Surrogate-model predictions

| crystal | theory | remark | work of separation W_sep [J/m^2] |
|---|---|---|---|
| cubic YPt3(110) deposited on orthorhombic VB(001) | estimated r²SCAN+rVV10 | - | 4.9 |
| Fm-3m Co(100) on P4/nmm NdSF(001) | estimated r²SCAN+rVV10 | this method failed a lab check: work of separation | 1.8 |
| orthorhombic BaMgF4(010) deposited on hexagonal WS2(0001) | estimated r²SCAN+rVV10 | - | 0.3 |
| cubic Ir3Ge7(100) deposited on cubic ScPt3(100) | estimated r²SCAN+rVV10 | - | 3.4 |
| cubic TiRe(100) deposited on hexagonal Mo2GaC(0001) | estimated r²SCAN+rVV10 | - | 5.9 |
| cubic CaS(100) deposited on rhombohedral KDyS2(0001) | estimated r²SCAN+rVV10 | - | 0.2 |
| tetragonal Sn(110) deposited on hexagonal YCuO2(10-10) | estimated r²SCAN+rVV10 | this method failed a lab check: work of separation | 0.7 |
| cubic SrTl(110) deposited on orthorhombic SrBi2Ta2O9(110) | estimated r²SCAN+rVV10 | this method failed a lab check: work of separation | 1.7 |
| cubic Co(100) deposited on hexagonal K3P(0001) | estimated r²SCAN+rVV10 | this method failed a lab check: work of separation | 0.5 |
| orthorhombic AlGaN2(100) [wurtzite (11-20)] deposited on orthorhombic K2SO4(100) | estimated r²SCAN+rVV10 | - | 0.6 |
| P42/mnm RuO2(100) on I-42d ZnGeAs2(110) | estimated r²SCAN+rVV10 | this method failed a lab check: work of separation | 1.4 |
| cubic LaSe(100) deposited on cubic LiTl(100) | estimated r²SCAN+rVV10 | - | 1 |